Machine-learning estimates, not calculations

{"compound": "orthorhombic Ag3PS4(100) covered by hexagonal CaAgP(10-10)", "method": "ML-r2SCAN+rVV10", "separation work [J/m^2]": 1.37}
{"compound": "P42/mmc PtS(110) on Pm-3m RbCaF3(100)", "method": "ML-r2SCAN+rVV10", "separation work [J/m^2]": 0.54}
{"compound": "P63/mmc Zn(0001) on Cmcm Nb2B3(111)", "method": "ML-r2SCAN+rVV10", "separation work [J/m^2]": 2.38}
{"compound": "rhombohedral Sb2Te3(0001) covered by corundum-type Mg4Nb2O9(0001)", "method": "ML-r2SCAN+rVV10", "separation work [J/m^2]": 0.49}
{"compound": "tetragonal WB(001) covered by hexagonal Nb3S4(10-10)", "method": "ML-r2SCAN+rVV10", "separation work [J/m^2]": 2.11}
{"compound": "cubic ScF3(100) covered by cubic NaBr(100)", "method": "ML-r2SCAN+rVV10", "separation work [J/m^2]": 0.45}
{"compound": "trigonal CdAs2O6(10-10) covered by cubic LaCd(100)", "method": "ML-r2SCAN+rVV10", "remark": "this method failed a lab check: work of separation", "separation work [J/m^2]": 5.04}
{"compound": "rutile RuO2(110) covered by orthorhombic YGe3(010)", "method": "ML-r2SCAN+rVV10", "separation work [J/m^2]": 3.5}
{"compound": "C40 TaGe2(10-11) covered by hexagonal Co(10-10)", "method": "ML-r2SCAN+rVV10", "separation work [J/m^2]": 3.46}
{"compound": "β-BeO2H2(001) covered by cubic ScAl3(100)", "method": "ML-r2SCAN+rVV10", "remark": "this method failed a lab check: work of separation", "separation work [J/m^2]": 0.58}
{"compound": "tetragonal TiGa3(112) covered by B2 HoMg(100)", "method": "ML-r2SCAN+rVV10", "separation work [J/m^2]": 2.69}
{"compound": "Fd-3m SrPd2(110) on P63mc AlN(11-20)", "method": "ML-r2SCAN+rVV10", "remark": "this method failed a lab check: work of separation", "separation work [J/m^2]": 1.74}
{"compound": "cubic CoSi2(111) covered by tetragonal PdHg(111)", "method": "ML-r2SCAN+rVV10", "separation work [J/m^2]": 2.56}
{"compound": "GaSe(0001) [P6_3/mmc] covered by FeB-type ZrGe(110)", "method": "ML-r2SCAN+rVV10", "remark": "this method failed a lab check: work of separation", "separation work [J/m^2]": 0.49}
{"compound": "P63/mmc Cd(10-11) on Fm-3m ZrO2(110)", "method": "ML-r2SCAN+rVV10", "remark": "this method failed a lab check: work of separation", "separation work [J/m^2]": 0.84}
{"compound": "HfN(110) (rock salt structure)–Rh(001) interface", "method": "ML-r2SCAN+rVV10", "remark": "this method has passed no lab check, and failed one on pairs that react", "ideal work of separation (W_sep) [J/m^2]": 5.04}
{"compound": "hexagonal GaN(10-10) covered by CsCl-type TlCl(100)", "method": "ML-r2SCAN+rVV10", "separation work [J/m^2]": 0.47}
{"compound": "orthorhombic FeAl6(100) covered by CsCl-type TbZn(110)", "method": "ML-r2SCAN+rVV10", "separation work [J/m^2]": 2.35}
{"compound": "Nb-ended Nb2AlC(0001) (211 MAX structure)–Tl(0001) interface", "method": "ML-r2SCAN+rVV10", "remark": "this method has passed no lab check, and failed one on pairs that react", "ideal work of separation (W_sep) [J/m^2]": 2.4}
{"compound": "cubic MgSe(100) covered by monoclinic Pt5Se4(001)", "method": "ML-r2SCAN+rVV10", "remark": "this method failed a lab check: work of separation", "separation work [J/m^2]": 0.66}
{"compound": "tetragonal VNi3(001) covered by cubic V3Sn(100)", "method": "ML-r2SCAN+rVV10", "separation work [J/m^2]": 4.68}
{"compound": "orthorhombic SrNbO3(010) covered by NaCl-type ThSe(100)", "method": "ML-r2SCAN+rVV10", "separation work [J/m^2]": 2.18}
{"compound": "hexagonal Zr(10-11) covered by hexagonal MnAs(10-10)", "method": "ML-r2SCAN+rVV10", "separation work [J/m^2]": 3.16}
{"compound": "hexagonal PtSn(10-10) covered by trigonal Ta2C(0001)", "method": "ML-r2SCAN+rVV10", "separation work [J/m^2]": 3.26}